Values estimated by a neural network for materials that may not exist (not first-principles results):

| Crystal | Theory | Remark | Result |
|---|---|---|---|
| Hg0.375Cd0.5Mg0.125S0.1875Se0.25Te0.5625/Hg0.4375Zn0.125Mg0.4375Se on Hg0.4375Mg0.5625Se(110) | ML-HSE06+SOC | this method failed a lab check | conduction band step from Hg0.375Cd0.5Mg0.125S0.1875Se0.25Te0.5625 to Hg0.4375Zn0.125Mg0.4375Se -0.08 eV |
| In0.875Ga0.125As0.875P0.125/AlAs0.5Sb0.5 heterostructure grown on InP(110) | ML-HSE06+SOC | this method failed a lab check | conduction band step from In0.875Ga0.125As0.875P0.125 to AlAs0.5Sb0.5 0.88 eV |
| In0.3125Ga0.6875As0.3125Sb0.6875/Al0.8125Ga0.1875Sb heterostructure grown on GaSb(110) | ML-HSE06+SOC | this method failed a lab check | conduction band step from In0.3125Ga0.6875As0.3125Sb0.6875 to Al0.8125Ga0.1875Sb 0.88 eV |
| In0.5625Al0.4375As0.1875P0.75Sb0.0625/GaAs on GaAs(001) | ML-HSE06+SOC | this method failed a lab check | conduction band step from In0.5625Al0.4375As0.1875P0.75Sb0.0625 to GaAs -0.23 eV |
| In0.6875Al0.3125As0.9375Sb0.0625/GaAs0.625Sb0.375 heterostructure grown on In0.125Al0.875Sb(001) | ML-HSE06+SOC | this method failed a lab check | conduction band step from In0.6875Al0.3125As0.9375Sb0.0625 to GaAs0.625Sb0.375 -0.07 eV |
| Zn0.625Cd0.375Se0.4375Te0.5625/In0.0625Al0.9375As0.0625Sb0.9375 heterostructure grown on GaSb(001) | ML-HSE06+SOC | this method failed a lab check | conduction band step from Zn0.625Cd0.375Se0.4375Te0.5625 to In0.0625Al0.9375As0.0625Sb0.9375 0.63 eV |
| GaAs0.6875Sb0.3125/AlAs0.0625Sb0.9375 heterostructure grown on InAs(001) | ML-HSE06+SOC | this method failed a lab check | conduction band step from GaAs0.6875Sb0.3125 to AlAs0.0625Sb0.9375 1.01 eV |
| In0.375Ga0.625P0.25Sb0.75/CdSe0.8125Te0.1875 heterostructure grown on InAs(001) | ML-HSE06+SOC | this method failed a lab check | conduction band step from In0.375Ga0.625P0.25Sb0.75 to CdSe0.8125Te0.1875 -0.30 eV |
| In0.75Al0.25As0.3125P0.125Sb0.5625/Hg0.3125Mg0.6875Te heterostructure grown on Hg0.25Cd0.75Te(001) | ML-HSE06+SOC | this method failed a lab check | conduction band step from In0.75Al0.25As0.3125P0.125Sb0.5625 to Hg0.3125Mg0.6875Te 0.63 eV |
| GaAs0.625P0.125Sb0.25/ZnSe on GaAs(001) | ML-HSE06+SOC | this method failed a lab check | conduction band step from GaAs0.625P0.125Sb0.25 to ZnSe -0.01 eV |
| InP/In0.4375Al0.4375Ga0.125P heterostructure grown on Ge(110) | ML-HSE06+SOC | this method failed a lab check | conduction band step from InP to In0.4375Al0.4375Ga0.125P 0.33 eV |
| Si0.1875Ge0.8125/Si0.25Ge0.75 heterostructure grown on Si(001) | ML-HSE06+SOC | this method failed a lab check | conduction band step from Si0.1875Ge0.8125 to Si0.25Ge0.75 -0.03 eV |